Surrogate-model predictions for possibly hypothetical materials.

Calculations on amorphous Si0.42Y0.41Al0.17O0.891N0.546 with ML-r²SCAN (remark: a learned potential made the glass) yield a formation energy per atom (ΔEf) of -2.58 eV/atom. With ML-r²SCAN, we obtain for Sr2IrAl in R3m a bulk modulus K of 29.2 GPa. Calculations on a ScPd/β-Ga2O3 (-201) stack with ML-r²SCAN yield an interfacial energy σ of -3.84 J/m^2. With ML-r²SCANh, we obtain for CuTiSnSi4 in I-4 (remark: without LO-TO splitting) a highest-frequency Γ mode without LO–TO splitting of 410 cm⁻¹. Calculations on the (103) surface of Ba2InO3I in P4/nmm (from the bulk band edges) with ML-r²SCAN yield an ionisation energy of 4.32 eV. With ML-r²SCAN with HSE06 band edges, we obtain for Pr on Sr's site in SrZnPF in P4/nmm (remark: further charges may be stable; 4f levels left out) a charge-state transition level (+1/0) referenced to the VBM of 1.67 eV. Calculations on tetragonal yttrium tetraboride (100)/orthorhombic iridium monosilicide (011) with ML-r²SCAN+rVV10 (remark: this method failed a lab check) yield a work of separation W_sep of 2.94 J/m^2. With ML-r²SCAN+rVV10, we obtain for amorphous Al45Ge10Te45 (remark: a learned potential made the glass) a formation energy per atom (E_form) of -0.28 eV/atom. With ML-r²SCAN with HSE06 band edges, we obtain for a nitinol/H-terminated diamond (110) stack (remark: this method failed a lab check) an n-type Schottky barrier height of 4.76 eV. With ML-r²SCAN, we obtain for the (1-10) surface of LiSc2Cu in P-1 a work function of 3.13 eV. With ML-r²SCAN+rVV10, we obtain for amorphous 35.1La2O3–64.9TiO2 (mol%) (remark: a learned potential made the glass) an E-modulus of 93 GPa. With ML-r²SCAN, quasi-harmonic to first order, we obtain for KSrAs in R3c an average linear CTE at 300 K (r2SCAN) of 19.0 ×10⁻⁶ K⁻¹. With ML-r²SCAN, we obtain for the (0001) Gd6C3BrCl2 surface in P63/mmc a work function of 3.75 eV. Calculations on Li12Ag3H8C11Br17 in P3m1 with ML-HSE yield an estimated band-gap energy of 2.58 eV. With ML-r²SCAN with HSE06 band edges, we obtain for a Mg2Er/4H-SiC (0001) stack (remark: this method failed a lab check; 4f levels left out) an n-type Schottky barrier height of 1.23 eV. Calculations on a neutral Te vacancy in NiV3Te6 in P6322 (tellurium-rich environment) with ML-r²SCAN yield a ΔEf of 2.09 eV.